Sn₅ZrLa₃ (P6₃/mcm, No. 193) by ML-r2SCAN+rVV10 => elastic constant (C44) 39.3 GPa
PtCs₂Po₂ (Pmm2, No. 25) by ML-r2SCAN => r2SCAN gap without the coupling 0.74 eV
H₂₁WC₁₈O₄ (P3, No. 143) by ML-r2SCAN => refractive index 1.79
Na3Sc2InO6 (C2/m) by ML-r2SCAN shifted to the HSE06 gap => onset of direct absorption at 1 per μm 5.50 eV
Rh₆Pd₃Ga₄Mn₂ (P3̄m1, No. 164) by ML-r2SCAN => permittivity at 633 nm (ε2) 21.4
Si₁₄H₁₄CuN₄O₆ (P1̄, No. 2) by ML-r2SCAN+rVV10 => Curie Weiss temperature -2 K
Sr₃O₄ (P4₂/mbc, No. 135) by ML-HSE06 => refractive index 1.77
CaAu8P4 (I4/m) by ML-r2SCAN => daylight through a 10 nm film 28.9 %